Values estimated by a neural network for known or invented materials

We ran ML-r2SCAN on a TiW(100) slab (Pm-3m, no. 221) and found that its surface energy is 2.51 J/m².